Machine-learning estimates, not calculations

| Formula | Theory | W_sep [J m⁻²] |
|---|---|---|
| Cmcm NiB(010) on P63/mmc WB2(10-12) | surrogate r2SCAN+rVV10 | 3.6 |